Estimated by a model fitted to DFT

We ran ML-r2SCAN on the 0 state of interstitial Ta atoms in ZrO2 (P21/c) (monoclinic) and found that its migration barrier is 2.62 eV.
We ran surrogate HSE06 on S at a site normally held by O and Fe on the Hf sublattice side by side in monoclinic HfO2 (P21/c) and found that its energy gain upon Fe_Hf(-1) + S_O(0) → Fe_Hf–S_O(-1) is 0.89 eV.
When the Ba_Al-Ti_Al complex in α-Al2O3 (R-3c) is calculated with surrogate HSE06 (remark: shallow levels aren't counted), the -1/-2 charge-state transition energy above the VBM is 6.72 eV.
When lutetium substituting for carbon paired with the carbon vacancy in 4H-SiC is calculated with ML-estimated HSE06, the binding energy when E_F lies at the valence band's top is 0.48 eV.
When Ta on Al's site next to a vacancy of Al in wurtzite AlN (P63mc) is calculated with estimated HSE06, the stabilization energy of the pair in Ta_Al(+2) + v_Al(0) → Ta_Al–v_Al(+2) is 0.61 eV.